Calculated results with some random noise added

wurtzite GaN, nearest-neighbour pair of the Li_Ga substitutional defect and one P atom in place of a host N atom / approximate HSE06 (remark: Li_Ga–P_N can rearrange into a lower defect) / E_B (neutral) 1.76 eV
polar orthorhombic HfO2, vacancy left by a missing O atom next to the Si-on-Hf substitution / approximate HSE06 / depth of the -3/-4 level below the CBM 0.53 eV
anatase TiO2, O monovacancy directly beside a single H interstitial / approximate HSE06 (remark: the atom fills the vacancy) / charge-neutral pair binding energy 0.83 eV
bixbyite Sc2O3, nearest-neighbor pair of Si substituting for Sc and N replacing an O atom / approximate HSE06 / energy of the +3/+2 transition above the valence band top 1.78 eV
sinoite (Si2N2O), nitrogen in place of one oxygen atom / approximate HSE06 / 0/-1 thermodynamic level below the CBM 4.31 eV
quartz-type GeO2, Al_Ge-P_Ge complex / approximate HSE06 / +1/0 level relative to the VBM 1 eV
wurtzite AlN (P63mc), C on N's site next to Mg on Al's site / approximate HSE06 / transition level above valence band (-1/-2) 3.26 eV
α-quartz SiO2, H_i interstitial beside phosphorus in place of one silicon atom / approximate HSE06 (remark: the host may rearrange around P_Si–H_i(-2)) / binding energy (positive if they attract) (Fermi level at the conduction band's bottom) -0.21 eV
monoclinic ZrO2, F_O-Ti_Zr complex / approximate HSE06 / location of ε(0/-1) above the valence band edge 4.97 eV
α-Al2O3, germanium replacing an aluminum atom beside carbon at an aluminum site / approximate HSE06 / energy lowering upon pairing, C_Al(0) + Ge_Al(+1) → C_Al–Ge_Al(+1) 0.9 eV
4H-SiC, C on the Si sublattice and the P-on-Si substitution side by side / approximate HSE06 / binding energy of the neutral pair -0.04 eV
hexagonal La2O3, Ge substituting for La paired with an empty La lattice site at nearest-neighbour distance / approximate HSE06 (remark: Ge_La–v_La can rearrange into a lower defect) / charge-conserving binding energy for Ge_La(+1) + v_La(-3) → Ge_La–v_La(-2) 1.27 eV